Within ML-DFT (r2SCAN), F7 Hg1 K4 (space group C2/m) is found to have a hole mass of 14.2 m_e.
Within ML-DFT (r2SCAN), lutetium trifluoride (LuF3) (space group P-3m1) is found to have a bulk modulus of 133 GPa.
Within ML-r²SCAN with HSE06 band edges, a substitutional iron impurity at the lithium site in Li5 O5 Ta1 (space group C2/m) (at the defect's most favorable μ limit) (remark: further charges may be stable) is found to have a formation energy with Fermi level in mid gap of 0.14 eV.
amorphous Ta2O5-Al2O3-TeO2 (molar ratio 40.4:35.1:24.6) was studied in ML-DFT (r2SCAN) (remark: a learned potential made the glass), where its static dielectric constant equals 13.2.
amorphous Zr70Sc21La9 was studied in ML-DFT (r2SCAN) (remark: a learned potential made the glass), where its formation energy equals 0.15 eV/atom.
Within ML-DFT (r2SCAN), Bi7 Ni8 O24 Tb1 (space group Pnma) is found to have a mean linear thermal expansion at 300 K of 9.3 ppm/K.
Within ML-DFT (r2SCAN), a Pd5 Rh6 Sb1(101) slab (space group Immm) is found to have a surface energy of 1.76 J/m².
Within ML-r²SCAN+rVV10, the WO3 (001) (P4/nmm)/LaAlO3 (10-14) (R-3c) interface (remark: this method failed a lab check) is found to have a work of separation of 1.31 J/m².
CuAl2 (110) (I4/mcm) on a MgO (100) (Fm-3m) substrate, fit 2 was studied in ML-r²SCAN+rVV10 with HSE06 band edges (remark: this method failed a lab check), where its electron barrier equals 2.86 eV.
The neutral selenium vacancy in Pb3 Se2 Te1 (space group P-3m1) (at the Se-rich extreme) was studied in ML-DFT (r2SCAN), where its formation energy equals 2.57 eV.
monolayer Bi2Se3 on VTe2 was studied in ML-r²SCAN+rVV10, where its unrelaxed work of separation equals 0.26 J/m².
Within ML-DFT (r2SCAN), La12MgGe5 (space group Immm) is found to have a shear modulus of 20.7 GPa.
Within ML-r²SCAN+U+rVV10, BiH4CuPO4·H2O (space group Pmn21) (remark: without LO-TO splitting) is found to have a highest zone-center phonon frequency of 3636 cm⁻¹.
Within ML-r²SCAN+rVV10, amorphous BaO-Bi2O3 (molar ratio 74.2:25.8) (remark: a learned potential made the glass) is found to have a Young's modulus of 33.6 GPa.
Within ML-DFT (r2SCAN), an Au1 Ru5 Y6(110) slab (space group Immm) is found to have a work function of 3.50 eV.
Within ML-DFT (r2SCAN), Sr3Au2Ge2 (space group C2/m) is found to have a plasma frequency of 2.97 eV.